# ML estimates for real and hypothetical materials (not first-principles results)

When Bi1 Ca3 Sb1 [Pmmn, orthorhombic] (T = 300 K) is calculated with ML-r2SCAN+rVV10, the isotopically pure lattice thermal conductivity is 1.2 W/(m K). When Ge1 Mg1 Na2 Te4 [I$\bar{4}$, tetragonal] is calculated with ML-r2SCAN+rVV10, the mean lattice thermal conductivity with one isotope of each element at 300 K by the Boltzmann equation in r2SCAN is 0.5 W/(m K).